Approximate values from a learned model for real and hypothetical materials

crystal; theory; remark; barrier height Φ_Bn [eV]
LaMg2 (111) [Fd-3m]/BaCu2Se2 (100) [Pnma] interface; ML-r²SCAN+rVV10 with HSE06 band edges; this method failed a lab check; 0.55
NiSi2 (111) [Fm-3m]/HfPdSn (100) [F-43m] interface; ML-r²SCAN+rVV10 with HSE06 band edges; this method failed a lab check; 0.17
LiPb (11-20) [R-3m]/Ga4GeO8 (001) [C2/m] interface, coincidence cell 2; ML-r²SCAN+rVV10 with HSE06 band edges; this method failed a lab check; 0.31
Pm-3m LiTl(110) on R-3 ZnPdF6(0001); ML-r²SCAN+rVV10 with HSE06 band edges; this method failed a lab check; 0.49
Ni3S2 (01-12) [R32]/Pd3P2S8 (0001) [P-3m1] interface; ML-r²SCAN+rVV10 with HSE06 band edges; this method failed a lab check; 0.56
Fm-3m LaH2(111) on R-3m RbTmO2(10-14); ML-r²SCAN+rVV10 with HSE06 band edges; "this method failed a lab check; 4f levels left out"; 1.18
Cu (111) [Fm-3m]/SrAgP (10-10) [P63/mmc] interface; ML-r²SCAN+rVV10 with HSE06 band edges; this method failed a lab check; 1.00
SrPd5 (10-10) [P6/mmm]/SnO2 (110) [P42/mnm] interface, coincidence cell 4; ML-r²SCAN+rVV10 with HSE06 band edges; this method failed a lab check; -0.31